Approximate values from a learned model for materials that may not exist:

ML-HSE06 with spin-orbit coupling where it matters, over all directions predicts that Fe1 Ge1 Li1 O4 (P1) (carriers: electrons) has an average electron effective mass of 19.1 m₀.
ML-r²SCAN predicts that Al1 O6 Ru1 Sr2 (Fm-3m) has an average electron effective mass of 1.05 m₀.
ML-r²SCAN gives Ca1 Cl1 Cu1 O3 Sm1 (P4/nmm) an average electron effective mass of 1.04 m₀.
ML-r2SCAN+rVV10 predicts that F1 H15 O4 Si14 Sn4 (Cm) has an average electron effective mass of 0.89 m₀.
ML-r²SCAN gives Ca1 Cd3 F16 Rb4 Sr2 (I-4m2) an average electron effective mass of 0.59 m₀.
ML-r2SCAN+rVV10 gives Al2 Ge1 Se4 (P21/c) an average electron effective mass of 0.77 m₀.
ML-r2SCAN+rVV10 predicts that Li2In2SiSe6 (Cc) has an average electron effective mass of 0.32 m₀.
ML-r²SCAN predicts that Hf2 O12 P2 S1 (Cc) has an average electron effective mass of 6.8 m₀.
ML-r2SCAN+rVV10 predicts that As2 S8 Sr3 (P-31m) has an average electron effective mass of 0.45 m₀.
ML-r2SCAN+rVV10 predicts that Bi1 Cl6 Cs1 Rb2 (P21/c) has an average electron effective mass of 1.81 m₀.
ML-r2SCAN+rVV10 gives Bi1 Br3 Sr3 (Pm) an average electron effective mass of 0.43 m₀.
ML-r2SCAN+U predicts that Ag2 Co1 F6 Mn1 (P21/c) has an average electron effective mass of 0.51 m₀.
ML-r2SCAN+U+rVV10 predicts that Cs3Mn2Cl7 (I4/mmm) has an average electron effective mass of 1.27 m₀.
ML-r2SCAN+U gives Ba2 Mn1 O6 Zr1 (P-1) an average electron effective mass of 0.75 m₀.
ML-HSE06 with spin-orbit coupling where it matters, over all directions predicts that Tl8Ti5O14 (R-3c) (carriers: electrons) has an average electron effective mass of 0.95 m₀.
ML-r2SCAN+rVV10 gives Ca1 Cl6 Rb1 Sc1 (P-31c) an average electron effective mass of 29 m₀.